Surrogate-model predictions for possibly hypothetical materials (not calculations)

| Compound | Symmetry | Case | Theory | Remark | Result |
|---|---|---|---|---|---|
| Sr3Ca2Ce2N6 | P-3m1 | - | ML-DD-r2SCANH with spin-orbit coupling | - | predicted Eg 2.03 eV |
| KBaPS4 | Pnma | - | ML-DD-r2SCANH with spin-orbit coupling | - | predicted Eg 4.33 eV |
| La6Hg6C5 | P-3m1 | (0001) facet | ML-DFT-r2SCAN | - | electron work function 4.03 eV |
| Ba3Rh(CN)3 | P63/m | - | ML-DFT-r2SCAN | - | average linear thermal expansion coefficient at 300 K 10.9 ppm/K |
| Ba3O2Cl | P-3m1 | - | ML-DFT-r2SCAN | - | shear modulus 25.7 GPa |
| MoS2 monolayer with an amorphous SixHf1−xO2 (x = 0.7) overlayer | - | - | ML-r2SCAN with hybrid band edges | a learned potential made the glass; this method failed a lab check | CBO (Si0.7Hf0.3O2 relative to MoS2) 2.81 eV |
| Ru(0001) on CaO(110) (rock salt structure) | - | - | ML-r2SCAN+rVV10 | this method failed a lab check | interfacial work of separation 1.71 J/m^2 |
| P42/mnm MoO2(101) on P-3m1 TiS2(0001) | - | - | ML-r2SCAN+rVV10 | this method failed a lab check | interfacial work of separation 1.09 J/m^2 |
| NaBaBS3 | C2/m | for T = 300 K | ML-DFT-r2SCAN | - | isotopically pure κph 0.84 W/(m K) |
| KTaxSb1−xO3 (x = 0.5)/YInxLu1−xO3 (x = 0.75) heterojunction, pseudomorphic on K0.5Ag0.5Ta0.5Nb0.5O3(001) | - | - | an ML model of a dielectric-dependent hybrid+SOC | this method failed a lab check | conduction band discontinuity ΔEc (positive if higher in YIn0.75Lu0.25O3) 0.72 eV |
| Ca4CdFe3C8O24 | P2 | - | ML-DFT-HSE06 | - | predicted Eg 3.85 eV |
| B-W-P-O glass (cation ratio B:W:P = 86:8:6) | - | - | ML-DFT-r2SCAN | a learned potential made the glass | static dielectric constant 4.24 |
| AgGaS2 (101)/GaAs (110) heterojunction | - | - | ML-r2SCAN+rVV10 with HSE06 band edges | - | valence band discontinuity ΔEv (positive if higher in AgGaS2) -0.96 eV |
| Sc3CuGa3 | C2/m | - | ML-DFT-r2SCAN | - | predicted Eg 0.00 eV |
| silicon magnesium titanium scandium oxide glass (Si0.65Mg0.16Ti0.1Sc0.09O1.795) | - | - | an ML model of a learned potential | - | density 2.50 g/cm3 |
| Sr4GeSiB4O14 | P1 | - | ML-DFT-r2SCAN | without LO-TO splitting | maximum zone-center phonon frequency (no LO-TO splitting) 1315 cm-1 |